Values estimated by a neural network for materials that may not exist (not calculations).

At the ML model of a dielectric-dependent hybrid+SOC level, a Sr0.5Ba0.5HfO3/Li0.5Tl0.5SbO3 heterostructure, strained to NdScO3 (001) (remark: this method failed a lab check) shows an Ec(Tl0.5Li0.5SbO3) - Ec(Ba0.5Sr0.5HfO3) of -3.40 eV.

According to ML-r²SCAN, a W3Bi electrode on a-ZrO2 (remark: a learned potential made the glass; this method failed a lab check) has a WF_eff of 4.28 eV.

At the ML-r2SCAN+rVV10 level, a K(110)/W5Si3(101) stack (remark: this method failed a lab check) shows a work of separation W_sep of 1.23 J/m².

According to ML-r2SCAN+rVV10, the fcc Au(111)/rhombohedral AlF3(0001) interface (remark: this method failed a lab check) has a work of separation W_sep of 0.26 J/m².

At the ML-r²SCAN level, CoAg4Pd4Pt3 (P-4m2) shows a free-carrier plasma frequency of 5.10 eV.

At the ML-r2SCANh level, Ba2LaV3O11 (P21/c) shows a ΔEf of -3.14 eV/atom.

According to ML-r2SCAN+rVV10, the (11-21) surface of RbK4AuP2 (P63/mmc) (from the bulk band edges) has an ionization energy of 1.99 eV.

According to ML-RPBE, a (110) slab of PtAl (Pm-3m) has a H adsorption energy (RPBE) of -0.03 eV.